# Learned estimates of DFT results for materials that may not exist (not first-principles results)

Calculations on hydrogen in an interstitial position (H_i) in ordered ZnSe0.75S0.25 (space group R3m, no. 160) with an ML model of the study of a defect (r2SCAN, against HSE06's band edges) (remark: further charges may be stable) yield a defect's formation energy in mid-gap, under the growth that favours it of 2.02 eV.

With ML-r²SCAN, we obtain for a-Zr45Co37Ni18 (remark: a learned potential made the glass; the modulus is about 15% above a fully relaxed glass's) a Young's modulus of 96 GPa.

Calculations on the (101) surface of LiAcMgN2 (space group P2/m) with ML-r²SCAN yield a surface energy of 0.84 J/m².

Calculations on SeSO3F2 (space group P2_1/c, no. 14) with ML-r2SCAN and r2SCAN+rVV10 yield a static permittivity of 5.04.